Estimates from a network trained on simulations for materials that may not exist.

Within ML-r2SCAN+rVV10, CdCuCs2H6 (space group I4/mmm, no. 139) is found to have an effective mass of electrons of 0.7 m0.

Within ML-DFT-r2SCAN, BaCe2CoS5 (space group I4/mcm) is found to have an effective mass of electrons of 4 m0.

Within ML-DFT-r2SCAN, NbSbO4 (space group Pna21) is found to have an effective mass of electrons of 2.7 m0.

Within ML-r2SCAN+U+rVV10, VSrRbCl6 (space group P312, no. 149) is found to have an effective mass of electrons of 15 m0.

MoCuO4 (space group P2_1/c, no. 14) was studied in ML-DFT-r2SCAN, where its effective mass of electrons equals 9 m0.

CaCe2NbN5 (space group I4/mcm) was studied in ML-DFT-r2SCAN, where its effective mass of electrons equals 10 m0.

Within ML-r2SCAN+rVV10, C6H18Cl4P2Re (space group P2_1/c, no. 14) is found to have an effective mass of electrons of 24 m0.

Within ML-r2SCAN+rVV10, Ba6CeO8 (space group Fm-3m) is found to have an effective mass of electrons of 8 m0.

Pb2BaS3 (space group Pm, no. 6) was studied in ML-r2SCAN+rVV10, where its effective mass of electrons equals 0.4 m0.

Within ML-r2SCAN+rVV10, Mg2GeSiN4 (space group Pc, no. 7) is found to have an effective mass of electrons of 0.3 m0.

Within ML-r2SCAN+rVV10, LiAlI4O12 (space group P-1, no. 2) is found to have an effective mass of electrons of 1.5 m0.

Al7Y2NaC7 (space group R3m, no. 160) was studied in ML-DFT-r2SCAN, where its effective mass of electrons equals 0.4 m0.

Cs2WBr6 (space group I4/m) was studied in ML-r2SCAN+U+rVV10, where its effective mass of electrons equals 4 m0.

Ca(HSeO3)2·H2O (space group P-1, no. 2) was studied in ML-DFT-r2SCAN, where its effective mass of electrons equals 2.5 m0.

MgLaP2O7 (space group C2, no. 5) was studied in ML-DFT-r2SCAN, where its effective mass of electrons equals 8 m0.

Within ML-r2SCAN+rVV10, C7H7MoO6Mn (space group P-1, no. 2) is found to have an effective mass of electrons of 11 m0.

In2CuNaTe2S2 (space group C2, no. 5) was studied in ML-r2SCAN+rVV10, where its effective mass of electrons equals 0.16 m0.

Within ML-DFT-r2SCAN, Al3LiCsSbTe4 (space group Pmm2, no. 25) is found to have an effective mass of electrons of 0.4 m0.

Within ML-r2SCAN+U+rVV10, V2CaSrC4O12 (space group P-1, no. 2) is found to have an effective mass of electrons of 11 m0.

Sr3MgTl2Fe2F16 (space group P1) was studied in ML-r2SCAN+U, where its effective mass of electrons equals 39 m0.

Within ML-r2SCAN+rVV10, Nb6CsI11 (space group P6_322, no. 182) is found to have an effective mass of electrons of 7 m0.

Tl12Ti3SrSeO15 (space group Cm, no. 8) was studied in ML-DFT-r2SCAN, where its effective mass of electrons equals 0.7 m0.

spinel Sc2MnSe4 was studied in ML-DFT-r2SCAN, where its effective mass of electrons equals 0.6 m0.

Within ML-r2SCAN+rVV10, NaBeTl2BrF6 (space group P21/m) is found to have an effective mass of electrons of 1.0 m0.

TiCr2MgO6 (space group Fmmm, no. 69) was studied in ML-r2SCAN+U, where its effective mass of electrons equals 2.4 m0.

NaClS4·2H2O (space group P-1) was studied in ML-r2SCAN+rVV10, where its effective mass of electrons equals 2.2 m0.

GaBe2LiO4 (space group I-42m, no. 121) was studied in ML-DFT-r2SCAN, where its effective mass of electrons equals 0.5 m0.

Within ML-r2SCAN+rVV10, Ba2PbCs2S4 (space group C2/m, no. 12) is found to have an effective mass of electrons of 0.6 m0.

Cr2P3O11 (space group P-1, no. 2) was studied in ML-r2SCAN+U, where its effective mass of electrons equals 7 m0.

SnHgCs2 (space group Cmcm, no. 63) was studied in ML-DFT-r2SCAN, where its effective mass of electrons equals 0.6 m0.

Within ML-r2SCAN+rVV10, MgBiKI6 (space group P-31c, no. 163) is found to have an effective mass of electrons of 1.4 m0.

Np2CaFeO8 (space group P2/c, no. 13) was studied in ML-DFT-r2SCAN, where its effective mass of electrons equals 8 m0.